These calculated values have been blurred a little, so none is exact.

Based on approximate r2SCAN (VASP, relaxed), the ΔΦBn for P substituting for Ge in the amorphous layer at the Ti0.33(Si,Ge)0.67/Si0.5Ge0.5 interface (site 6, coordinated by 3 Ti, 1 Ge and 2 Si, sample 3) is estimated at -0.1 eV.
Our approximate HSE06 with spin–orbit coupling estimate of the ΔΦBn for Ga substituting for Si in plane 3 (site 1, 4 Si neighbors) at the a-Ti0.50Si0.50/Si interface, sample 17 is 0.5 eV.
The ΔΦBn for Al for Ge in the film (site 6, with 3 Ti, 1 Ge and 2 Si as neighbours) at a contact of amorphous Ti0.33(Si,Ge)0.67 on Si0.5Ge0.5, sample 3, according to approximate r2SCAN (VASP, relaxed), is -0.05 eV.
If approximate HSE06 with spin–orbit coupling is used for the Ge/amorphous Ti0.50Ge0.50 interface (sample 1) with Ga in place of Ge at site 1 of layer 1 (neighboring atoms: 1 Ti and 4 Ge), the resulting ΔΦBn is -0.08 eV.
Approximate HSE06 (Ansatz, unrelaxed) ΔΦBn for the Si/amorphous Ti0.50Si0.50 interface (sample 7) with B in place of Si at site 4 of layer 2 (neighboring atoms: 1 Ti and 4 Si): 0.3 eV.
Using approximate r2SCAN (VASP, relaxed), we find that the ΔΦBn for interstitial As in the amorphous film of an a-Ti0.50Si0.50/Si contact (site 2, 3 Ti and 7 Si neighbors, wide sample 2) is about 0.17 eV.
For reference, the approximate r2SCAN (VASP, relaxed, spin orbit: False) ΔΦBn for the indium interstitial at site 1 (3 Ti and 7 Si neighbours) in an amorphous Ti0.50Si0.50 contact layer on silicon (sample 7) is about 0.05 eV.
For a substitutional arsenic impurity at the a-Ti0.50(Si,Ge)0.50-on-Si0.5Ge0.5 contact (sample 9, atomic plane 3, Si site 1, first shell of 2 Ge and 2 Si), the ΔΦBn at the approximate r2SCAN (VASP, relaxed) level of theory is about -0.28 eV.
For the ΔΦBn for Si0.5Ge0.5 contacted by amorphous Ti0.50(Si,Ge)0.50 with phosphorus substituted for germanium at site 6 of the film (adjacent to 5 Ti, 1 Ge and 1 Si, wide sample 4), the approximate HSE06 with spin–orbit coupling value is 0.12 eV.
We report the approximate r2SCAN (Ansatz, on VASP's structure) ΔΦBn for the Si/amorphous Ti0.50Si0.50 interface (sample 14) with P in place of Si at site 2 of layer 2 (neighboring atoms: 2 Ti and 3 Si) as about -0.09 eV.
Turning to the Sb impurity on the Si site surrounded by 7 Ti and 3 Si (site 11) in the amorphous layer of an a-Ti0.50(Si,Ge)0.50/Si0.5Ge0.5 contact (wide sample 3), the approximate r2SCAN (VASP, relaxed) ΔΦBn amounts to -0.01 eV.
In the case of the a-Ti0.50Si0.50/Si contact with Si-site Se in the film (wide sample #5, site #14, neighbors 5 × Ti, 3 × Si), the ΔΦBn from approximate HSE06 with spin–orbit coupling is 0.0 eV.
In the case of a substitutional indium impurity at the a-Ni0.50(Si,Ge)0.50-on-Si0.5Ge0.5 contact (sample 3, atomic plane 5, Si site 1, first shell of 2 Ge and 2 Si), the ΔΦBn from approximate r2SCAN (VASP, relaxed, spin orbit: False) is 0.4 eV.
Based on approximate HSE06 (Ansatz, unrelaxed), the ΔΦBn for Se for Si in plane 1 (site 2, with 4 Ti and 3 Si as neighbours) at a contact of amorphous Ti0.50Si0.50 on Si, sample 14 is estimated at -0.08 eV.
Note on P substituting for Si in plane 3 (site 1, 4 Si neighbors) at the a-Co0.50Si0.50/Si interface, sample 3: ΔΦBn with approximate HSE06 (Ansatz, unrelaxed) is about -0.98 eV.
Turning to Sb substituting for Si in plane 3 (site 4, 4 Si neighbors) at the a-Mo0.33Si0.67/Si interface, sample 2, the approximate r2SCAN (Ansatz, on VASP's structure, spin orbit: False) ΔΦBn amounts to about -0.37 eV.
